# Surrogate-model predictions for real and hypothetical materials

ML-r2SCAN+rVV10 run on Cu(110)/In(110) junction (remark: this method failed a lab check) finished: work of interfacial separation = 2.3 J m⁻²
ML-r2SCAN+rVV10 run on MgO(100)/PbSe(110) junction (remark: this method failed a lab check) finished: work of interfacial separation = 0.4 J m⁻²
ML-r2SCAN+rVV10 run on ScPt3(110)/NaYS2(10-14) junction, fit 2 (remark: this method failed a lab check) finished: work of interfacial separation = 1.7 J m⁻²
ML-r2SCAN+rVV10 run on ZrRu(100)/BaO(100) junction (remark: this method failed a lab check) finished: work of interfacial separation = 1.6 J m⁻²
ML-r2SCAN+rVV10 run on Cmc21 Si2N2O(010) on F-43m TlAs(110) (remark: this method failed a lab check) finished: work of interfacial separation = 1.1 J m⁻²
ML-r2SCAN+rVV10 run on InGaP2(100) [zincblende (110)]/CuInO2(01-12) junction (remark: this method failed a lab check) finished: work of interfacial separation = 0.9 J m⁻²
ML-r2SCAN+rVV10 run on Ta2GaC(0001)/CaO(100) junction (remark: this method failed a lab check) finished: work of interfacial separation = 1.1 J m⁻²
ML-r2SCAN+rVV10 run on Ba2BiSbO6(10-11)/GeF2(100) junction (remark: this method failed a lab check) finished: work of interfacial separation = 0.9 J m⁻²
ML-r2SCAN+rVV10 run on Cu(100)/Gd2O3(110) junction, fit 2 (remark: this method failed a lab check) finished: work of interfacial separation = 1.2 J m⁻²
ML-r2SCAN+rVV10 run on CaO2(001)/CaS(100) junction, fit 2 (remark: this method failed a lab check) finished: work of interfacial separation = 0.5 J m⁻²
ML-r2SCAN+rVV10 run on TiRu(110)/Si2N2O(110) junction (remark: this method failed a lab check) finished: work of interfacial separation = 2.7 J m⁻²
ML-r2SCAN+rVV10 run on P63/mmc MnAs(10-10) on Fm-3m ScB12(100) (remark: this method failed a lab check) finished: work of interfacial separation = 2.0 J m⁻²
ML-r2SCAN+rVV10 run on R-3m SrSn2As2(0001) on F-43m InP(100) (remark: this method failed a lab check) finished: work of interfacial separation = 0.7 J m⁻²
ML-r2SCAN+rVV10 run on cubic ZnS(110)/CuAu(101) junction (remark: this method failed a lab check) finished: work of interfacial separation = 1.0 J m⁻²
ML-r2SCAN+rVV10 run on Ta(110)/RbTmO2(10-14) junction, fit 2 (remark: this method failed a lab check) finished: work of interfacial separation = 1.2 J m⁻²
ML-r2SCAN+rVV10 run on NbAs(001)/La2Hf2O7(110) junction (remark: this method failed a lab check) finished: work of interfacial separation = 1.3 J m⁻²
ML-r2SCAN+rVV10 run on MgCl2(0001)/LaCuOS(001) junction (remark: this method failed a lab check) finished: work of interfacial separation = 0.3 J m⁻²
ML-r2SCAN+rVV10 run on HoHg(110)/AlAs(110) junction (remark: this method failed a lab check) finished: work of interfacial separation = 1.8 J m⁻²
ML-r2SCAN+rVV10 run on CoPt(001)/Mg(10-11) junction (remark: this method failed a lab check) finished: work of interfacial separation = 3.8 J m⁻²
ML-r2SCAN+rVV10 run on ZrTe(10-11)/Li2O(111) junction (remark: this method failed a lab check) finished: work of interfacial separation = 0.9 J m⁻²
ML-r2SCAN+rVV10 run on La2SiO5(010)/Sr3Ti2O7(001) junction (remark: this method failed a lab check) finished: work of interfacial separation = 0.9 J m⁻²
ML-r2SCAN+rVV10 run on Fm-3m PaN(111) on Fm-3m LaSb(100) (remark: this method failed a lab check) finished: work of interfacial separation = 2.0 J m⁻²
ML-r2SCAN+rVV10 run on Lu(10-11)/CaS(100) junction (remark: this method failed a lab check) finished: work of interfacial separation = 1.0 J m⁻²
ML-r2SCAN+rVV10 run on P-6m2 WC(10-10) on I4/m Nb5Te4(110) (remark: this method failed a lab check) finished: work of interfacial separation = 1.6 J m⁻²
ML-r2SCAN+rVV10 run on RhTe(10-10)/Au2O3(110) junction (remark: this method failed a lab check) finished: work of interfacial separation = 1.9 J m⁻²
ML-r2SCAN+rVV10 run on HfSe2(0001)/ε-GaSe(0001) junction (remark: this method failed a lab check) finished: work of interfacial separation = 0.3 J m⁻²
ML-r2SCAN+rVV10 run on ZrN(100)/Nb2Se9(001) junction (remark: this method failed a lab check) finished: work of interfacial separation = 1.8 J m⁻²
ML-r2SCAN+rVV10 run on TaP(101)/W2C(101) junction (remark: this method failed a lab check) finished: work of interfacial separation = 4.3 J m⁻²
ML-r2SCAN+rVV10 run on TiSi2(010) (Cmcm)/B2Ge2S7(010) (C2/m) junction (remark: this method failed a lab check) finished: work of interfacial separation = 1.8 J m⁻²
ML-r2SCAN+rVV10 run on CrSBr(001)/RuAs2(010) junction (remark: this method failed a lab check) finished: work of interfacial separation = 0.2 J m⁻²
ML-r2SCAN+rVV10 run on AlSb(110)/Tb(10-11) junction (remark: this method failed a lab check) finished: work of interfacial separation = 2.1 J m⁻²
ML-r2SCAN+rVV10 run on Pa-3 CuS2(100) on P4/mbm Mo3B2(110), fit 2 (remark: this method failed a lab check) finished: work of interfacial separation = 3.6 J m⁻²